Estimates for ideal, clean interfaces

[ML-predicted r2SCAN+rVV10] I41/amd TiO2(101) on P21/m ZrS3(001): work of interfacial separation = 0.26 J/m2
[ML-predicted r2SCAN+rVV10] Fd-3m Bi2Ru2O7(111) on Pbam Y4C5(010): work of interfacial separation = 3.66 J/m2
[ML-predicted r2SCAN+rVV10] film of orthorhombic LaFeO3(110) on rhombohedral AgScO2(0001): work of interfacial separation = 1.81 J/m2
[ML-predicted r2SCAN+rVV10] film of tetragonal ZnSnP2(101) on orthorhombic MgGeN2(010): work of interfacial separation = 1.12 J/m2
[ML-predicted r2SCAN+rVV10] film of tetragonal Zr3Si(100) on monoclinic Pd7Se2(10-1): work of interfacial separation = 4.31 J/m2
[ML-predicted r2SCAN+rVV10] P-3m1 ZrTe2(0001) on R-3m Th3N4(01-15) (remark: this method failed a lab check: work of separation): work of interfacial separation = 0.72 J/m2
[ML-predicted r2SCAN+rVV10] film of hexagonal VP(10-10) on orthorhombic AuSn4(001): work of interfacial separation = 1.28 J/m2
[ML-predicted r2SCAN+rVV10] film of α-Ti2Se(100) on tetragonal PtS(101) (remark: this method failed a lab check: work of separation): work of interfacial separation = 3.07 J/m2
[ML-predicted r2SCAN+rVV10] film of cubic SrHg(100) on orthorhombic SiS2(100) (remark: this method failed a lab check: work of separation): work of interfacial separation = 0.37 J/m2
[ML-predicted r2SCAN+rVV10] film of rhombohedral GeTe(11-20) on tetragonal BaZrN2(001): work of interfacial separation = 0.62 J/m2
[ML-predicted r2SCAN+rVV10] I4/mcm Mo5Si3(110) on R32 Ni3Se2(01-12): work of interfacial separation = 2.94 J/m2
[ML-predicted r2SCAN+rVV10] R-3m Bi4Se3(0001) on I4/mcm Mo2B(101): work of interfacial separation = 2.23 J/m2
[ML-predicted r2SCAN+rVV10] AgMg(110) on TiO2(001) (anatase structure) (remark: this method failed a lab check: a work of adhesion's change between two substrates): work of separation (WoS) = 1.34 J/m2
[ML-predicted r2SCAN+rVV10] P42/mnm MoO2(001) on I4/mcm Ni2B(110): work of interfacial separation = 2.44 J/m2
[ML-predicted r2SCAN+rVV10] P-3m1 PtSe2(0001) on P63/mmc Sm(0001): work of interfacial separation = 2.45 J/m2
[ML-predicted r2SCAN+rVV10] P63/mcm Hf5Al3N(10-11) on Im-3m Fe(110): work of interfacial separation = 3.54 J/m2